Estimates, from a fitted model

ML-estimated Debye temperature [kelvins]
BaCuH 190
Al2CaPb 240
Co2ErGe 360
Ru2.99Y0.01Sb1.6Bi0.4 280
BaCo2O4 (P63) 340
Hg22Mn5 (Fdd2) 110
FH6NOV8 610
F2 160
Cl3LaO10 280
Mg(MnIn)6 (P6/mmm) 280
BrN 120
Nb0.9Hf0.1 240
Si3Pd 410
H8N22Zn3 300
FeSe7W3 220
Br8KLuS2 120
Au2OSb2Sr2Ti2 210
CaP12Rh4 (Im-3) 510
Zr0.94Al0.06PdSi 420
Ta0.91Nb0.09 250
Sr2CuTe0.89W0.11O6 390
Pb3Sc (Pm-3m) 130
BaLaCoO4 (I4mm) 370
AlTe0.95Bi0.05 200